According to ML-r2SCAN meta-GGA, the Ti–Ag antisite pair in Ti<sub>2</sub>AgO<sub>4</sub> [I4<sub>1</sub>/a, no. 88] (charge: 0) has a formation energy of a close antisite pair of 2.0 eV.
At the ML-r²SCAN with HSE06 band edges level, WC on GaAs(001) (remark: this method failed a lab check) shows an n-type Schottky barrier of 0.6 eV.